Output of a DFT surrogate for materials that may not exist (not first-principles results).

With ML-r2SCAN+rVV10, we obtain for Ti-terminated Ti₂AlC (0001) covered by Al (111) (remark: this method failed a lab check) a work of separation (WoS) of 3.87 J m⁻².
With ML-r2SCAN+rVV10, we obtain for TiSi-terminated Ti₅Si₃ (101̄1) covered by Pt (001) (remark: this method failed a lab check) a work of separation (WoS) of 5.31 J m⁻².
Calculations on ReB₂ (112̄0) covered by Cu (001) with ML-r2SCAN+rVV10 (remark: this method failed a lab check) yield a work of separation (WoS) of 4.06 J m⁻².
Calculations on La(111) on ScPO4(100) (zircon structure) with ML-r2SCAN+rVV10 (remark: this method failed a lab check) yield a work of separation (WoS) of 1.12 J m⁻².
Calculations on LiCl (001) covered by Os (0001) with ML-r2SCAN+rVV10 (remark: this method failed a lab check) yield a work of separation (WoS) of 0.46 J m⁻².
Calculations on Ir(001) on WO2(111) (tugarinovite structure) with ML-r2SCAN+rVV10 (remark: this method failed a lab check) yield a work of separation (WoS) of 2.69 J m⁻².
With ML-r2SCAN+rVV10, we obtain for Nb(110) on C(0001) (graphite structure) (remark: this method failed a lab check) a work of separation (WoS) of 1.36 J m⁻².
Calculations on NaTaO₃ (120) covered by Bi (0001) with ML-r2SCAN+rVV10 (remark: this method failed a lab check) yield a work of separation (WoS) of 0.23 J m⁻².
Calculations on O-terminated PtCoO₂ (0001) covered by Mo (110) with ML-r2SCAN+rVV10 (remark: this method failed a lab check) yield a work of separation (WoS) of 4.52 J m⁻².
With ML-r2SCAN+rVV10, we obtain for BaO-terminated BaTiO₃ (001) covered by CuAu (101) (remark: this method failed a lab check) a work of separation (WoS) of 0.64 J m⁻².
Calculations on PbF₂ (110) covered by CuZn (110) with ML-r2SCAN+rVV10 (remark: this method failed a lab check) yield a work of separation (WoS) of 0.48 J m⁻².
With ML-r2SCAN+rVV10, we obtain for NbN (110) covered by Na (110) (remark: this method failed a lab check) a work of separation (WoS) of 1.47 J m⁻².
Calculations on ZrSi₂ (001) covered by Rh (001) with ML-r2SCAN+rVV10 (remark: this method failed a lab check) yield a work of separation (WoS) of 5.22 J m⁻².
Calculations on HfSiO₄ (100) covered by Re (0001) with ML-r2SCAN+rVV10 (remark: this method failed a lab check) yield a work of separation (WoS) of 1.14 J m⁻².
With ML-r2SCAN+rVV10, we obtain for Pt(111) on TiSi(110) (FeB structure) (remark: this method failed a lab check) a work of separation (WoS) of 4.41 J m⁻².
With ML-r2SCAN+rVV10, we obtain for ε-TaN-structured TaN (112̄0) covered by La (001) (remark: this method failed a lab check) a work of separation (WoS) of 2.58 J m⁻².